Estimated by a model fitted to DFT

| compound | space group | system | theory | result |
|---|---|---|---|---|
| 3C-silicon carbide | - | carbon-on-silicon antisite adjacent to carbon-site germanium | ML-estimated HSE06 | binding energy E_b (neutral pair from neutral constituents, positive if bound) 1.45 eV |
| InGaZnO4 (IGZO) | P2/m | indium-site silicon adjacent to indium-site tin, an ordered alloy | ML-estimated HSE06 | binding energy E_b (neutral pair from neutral constituents, positive if bound) -0.28 eV |
| molybdenite (molybdenum disulphide) | P63/mmc | molybdenum-site gallium adjacent to molybdenum-site magnesium | ML-predicted HSE06 | binding energy E_b (Ga_Mo[-1] + Mg_Mo[-2] → (Ga_Mo-Mg_Mo)[-3], positive if bound) -0.02 eV |
| zircon-type ZrSiO4 | - | silicon-on-zirconium antisite adjacent to zirconium-site tin | ML-HSE06 | binding energy E_b (neutral pair from neutral constituents, positive if bound) 0.11 eV |
| zincblende aluminum arsenide | F-43m | arsenic-site selenium adjacent to interstitial chromium | estimated HSE06 | binding energy E_b (Se_As[+1] + Cr_i[0] → (Se_As-Cr_i)[+1], positive if bound) 0.25 eV |
| tetragonal STO | I4/mcm | titanium-site arsenic adjacent to strontium-site rhenium | estimated HSE06 | binding energy E_b (As_Ti[+1] + Re_Sr[+2] → (As_Ti-Re_Sr)[+3], positive if bound) 0.08 eV |
| monoclinic zirconium dioxide | P21/c | zirconium-site cadmium adjacent to the oxygen vacancy | surrogate HSE06 | binding energy E_b (Cd_Zr[-2] + V_O[0] → (Cd_Zr-V_O)[-2], positive if bound) 1.12 eV |
| α-quartz silicon dioxide | - | oxygen vacancy adjacent to interstitial lithium | surrogate HSE06 | binding energy E_b (neutral pair from neutral constituents, positive if bound) 1.42 eV |